Estimates, from a fitted model

compound | ML-estimated lattice constant a [Å]
NbIN2 (R-3m, rhombohedral), 5.024
Fm-3m Ba2DyRuO6, 8.27
barium neodymium cobalt selenide (BaNd2CoSe5) (I4/mcm, tetragonal), 8.37
calcium strontium cobalt arsenide (Ca0.79Sr0.21Co1.93As2) (I4/mmm, tetragonal), 3.996
CsHZn3 (Pm-3m, cubic), 4.757
praseodymium rhodium antimonide (PrRh4Sb12) (Im-3, cubic), 9.30
Na2TeN2 (P-3m1, trigonal), 5.672
Ce-Os-Fe compound CeOsFe3 (I4mm, tetragonal), 5.991
Tb3Al0.98Ga0.02N0.94O0.055 (Pm-3m, cubic), 4.847
barium indium selenide (Ba5In2Se8) (F-43m, cubic), 9.67
magnesium copper hydride (Mg3CuH) (Pm-3m, cubic), 4.379
Y2Se1.9Te1.1 (R-3m, rhombohedral), 4.490
cobalt bromide (CoBr3) (R-3, rhombohedral), 6.38
dysprosium copper zinc antimonide (DyCuZnSb2) (P-3m1, trigonal), 4.370
strontium potassium osmium sulfide (Sr2KOsS6) (I4/m, tetragonal), 9.63
Fd-3m Cd0.5Cu0.5Al2O4, 9.05
I-4 Al2HgTe4, 6.082
chromium cadmium chloride (Cr0.96Cd0.04Cl3) (R-3, rhombohedral), 6.84
Yb-In-Pt compound YbIn5Pt (P4/mmm, tetragonal), 4.593
Im-3 LaGe12P4, 9.82
TlGeI3 (Pm-3m, cubic), 6.71
P6222 Mo0.948Al0.954Si0.948Sn0.15, 4.686
P4/nmm PrAlRu, 5.671
P6/mmm LaCu5, 5.106
V-Cr-Fe compound V8Cr0.94Fe0.06 (I4/mmm, tetragonal), 5.882
ScB6O12 (R3c, rhombohedral), 10.82
C2NiGe2O7 (P-42_1m, tetragonal), 7.42
Fe1.06Te0.4Se0.6 (P4/nmm, tetragonal), 3.866
lanthanum iron antimonide (La4Fe2Sb5) (P-3m1, trigonal), 5.041
Mn0.02Fe0.594Co0.006Cu0.38CO3 (R-3c, rhombohedral), 5.521
lanthanum ytterbium niobium oxide (LaYbNb2O8) (I4_1/amd, tetragonal), 6.35
NiS1.42Se0.58 (Pa-3, cubic), 6.021